Estimates, from a fitted model

# ML-estimated shear wave velocity [mm/μs]
Cu2.9Ag0.1SbSe4: 1.98
YSbNi0.2Pt0.8 (F-43m): 2.54
YGa1.9Al0.1: 3.07
TbB2Rh2: 2.52
Ir3Co: 3.06
ScAsS4: 2.28
W0.2Mo0.8: 3.24
Mn0.9639Co0.1071Ag0.02Zn0.009S (P63/mmc): 2.73